Estimates, from a fitted model

# ML-estimated formation enthalpy [eV/atom]; ML-estimated bulk modulus B [GPa]; ML-estimated θ_D [kelvin]; ML-estimated thermal conductivity [W m⁻¹ K⁻¹]; ML-estimated melting temperature T_m [K]
InSb$_2$Te$_4$Br: -0.29, 30.7, 161, 0.52, 810
FeCl$_2$F$_5$: -1.46, 14.3, 214, 1.98, 360
gallium monoiodide: -0.43, 19.9, 155, 1.13, 590
K2NaPrF6: -3.56, 39.5, 319, 1.47, 1200
Na2MgF4: -3.41, 58, 498, 4.94, 1200
FeBi$_2$S$_4$: -0.42, 40.0, 209, 1.09, 1100
Ag0.92Ge0.08: 0.02, 98, 203, 69, 1000
PRh [Pnma]: -0.71, 192, 417, 15.8, 1500
Ge$_2$S: -0.24, 34.2, 274, 4.50, 860
Pt$_2$In: -0.49, 187, 228, 14.0, 1500
Sr3Zn6CoN7: -0.49, 107, 391, 2.55, 1500
Hg$_2$Tm: -0.49, 75, 182, 22.2, 1300
NiYGe$_2$: -0.75, 108, 340, 18.8, 1500
Y$_3$Ge$_5$: -0.77, 81, 337, 8.2, 1500
Nb$_4$CaO$_{11}$ [P6$_3$22, No. 182]: -3.00, 163, 442, 2.76, 1800
ScBaPF$_{10}$: -3.64, 31.3, 278, 1.45, 740
Fe$_7$S$_{6.4}$Se$_{1.6}$: -0.51, 52, 279, 3.27, 1300
Bi0.61Sb0.39: -0.03, 36.0, 144, 10.2, 650
Pt$_8$W: -0.13, 282, 252, 22.7, 1900
LuBrS: -2.24, 27.0, 182, 3.11, 1600
LiBCl$_4$: -1.45, 9.8, 190, 1.53, 350
RbBCl$_4$: -1.60, 9.5, 151, 0.89, 440
Tl$_2$Ag$_5$LiS$_2$Se$_2$: -0.35, 40.9, 143, 0.218, 900
OsSn$_3$: -0.06, 110, 258, 10.1, 1400